Learned estimates of DFT results for materials that may not exist.

When the (102) surface of Co3Sn3As4 (space group Pbca) is calculated with ML-RPBE, the DFT-RPBE adsorption energy E_ads of H is -0.05 eV. When the (221) FeZn5Ga2 surface (space group No. 65) is calculated with an ML model of the study of adsorption in HSE06 (starting from r²SCAN's structures), the HSE06 ΔE_ads(Cl) is -1.07 eV. We ran ML-r2SCAN on the (11-20) ZrTi3As4 surface (space group No. 156) and found that its H adsorption energy (r2SCAN) is -0.74 eV. When the (0001) surface of Na2Au3Ir (space group R-3m) is calculated with an ML model of the study of adsorption in HSE06+D4 (starting from r²SCAN's structures), the hydrogen adsorption energy E_ads at the HSE06-D4 level is -0.56 eV. When the (211) Ni2Pt surface (space group No. 140) is calculated with ML-RPBE, the DFT-RPBE adsorption energy E_ads of S is -1.61 eV. When the (100) OsSbGa surface (space group No. 14) is calculated with an ML model of the study of adsorption in HSE06+D4 (starting from r²SCAN+rVV10's structures), the hydrogen adsorption energy E_ads at the HSE06-D4 level is -0.58 eV. When the (001) LaNi5Ag7 surface (space group No. 44) is calculated with ML-RPBE, the DFT-RPBE adsorption energy E_ads of H is -0.33 eV. When the (100) surface of Cd2Cr3PS8 (space group P4332) is calculated with an ML model of the study of adsorption in HSE06+D4 (starting from r²SCAN's structures), the hydrogen adsorption energy E_ads at the HSE06-D4 level is -0.25 eV. When the (10-14) Hf5Ga2Pd5Au3 surface (space group No. 166) is calculated with ML-r2SCAN, the CO adsorption energy using the regularized-restored SCAN (r²SCAN) functional is -2.13 eV. We ran ML-r2SCAN on the (1-10) MnTa2NbS6 surface (space group No. 2) and found that its F adsorption energy (r2SCAN) is -1.26 eV. We ran ML-RPBE on the (11-20) TmCo6C8 surface (space group No. 148) and found that its adsorption energy of CO calculated with the RPBE functional is -1.68 eV. We ran ML-RPBE on the (11-20) Ca6TiGe7Pd8 surface (space group No. 156) and found that its DFT-RPBE adsorption energy E_ads of O is -1.51 eV. When the (10-1) surface of Ni5Sn4 (space group P21/c) is calculated with an ML model of the study of adsorption in HSE06 (starting from r²SCAN's structures), the HSE06 ΔE_ads(H) is -0.63 eV. When the (100) ZrN surface (space group No. 225) is calculated with ML-RPBE, the DFT-RPBE adsorption energy E_ads of N is 0.68 eV. We ran ML-r2SCAN on the (010) Zr6ZnSb5 surface (space group No. 65) and found that its Cl adsorption energy (r2SCAN) is -2.06 eV. When the (001) VTe7Ge2 surface (space group No. 139) is calculated with ML-RPBE, the DFT-RPBE adsorption energy E_ads of H is 0.54 eV.